# Predictions of a model fitted to DFT for real and hypothetical materials

According to ML-PBE0, B7 Mg14 Na3 O40 Si7 [Cmmm] has a static dielectric constant of 8.
According to ML-r2SCAN+rVV10, amorphous Ti40B22Hf21Si17 oxide (remark: a learned potential made the glass) has a Young's modulus of 93 GPa.
At the ML-DFT (r2SCAN) level, the (3 1 -1) face of C2 O1 Sc6 [C2/m] shows a surface energy of 1.3 J/m2.
At the ML-r2SCAN+rVV10 level, amorphous Ge36Sb21Te43 (remark: a learned potential made the glass) shows a Young's modulus of 29 GPa.
According to ML-r2SCAN+rVV10 with HSE06 band edges, the monolayer MoSi2N4/IrTe2 interface (remark: this method failed a lab check) has an electron barrier of 1.4 eV.
At the ML-DFT (r2SCAN) level, an isolated Pt impurity in A15 wolfram shows a heat of solution from its element of -0.1 eV.
According to ML-hybrid DFT (HSE06), MgV6Cu6PoSb3As3 [Pm] has an estimated band gap of 0.1 eV.
According to ML-DFT (r2SCAN), dibarium silicate [P21/m] has an estimated band gap of 5.1 eV.
According to ML-r2SCAN+rVV10 with HSE06 band edges, Pnma Ru2Si(001) on Pm-3m RbCaF3(100) (remark: this method failed a lab check) has an electron barrier of 3.3 eV.
According to ML-r2SCAN+rVV10, C9H8Cl3NO2 [P-1] has a shear modulus of 6 GPa.
According to ML-DFT (r2SCAN), the (0 1 0) face of ordered Cd0.75Mg0.25Se [Pc] (from the bulk band edges) has an ionization energy of 6.2 eV.
At the ML-r2SCAN+rVV10 with HSE06 band edges level, I-42d CdSnAs2(110) on P-43m Cu3TaS4(100) shows a valence offset (film less substrate) of 0.8 eV.